Properties predicted by machine learning for real and hypothetical materials:

Crystal; Symmetry; System; Theory; Remark; Result
LiAgAl₂Te₄; Pc; substitutional vanadium impurity at the Li site; ML-r2SCAN with HSE06 band edges; further charges may be stable; (0/-) defect level above the top of the valence band 2.45 eV
LaZr₂N₂; Immm; (010)-oriented surface; ML-r2SCAN; -; workfunction 2.67 eV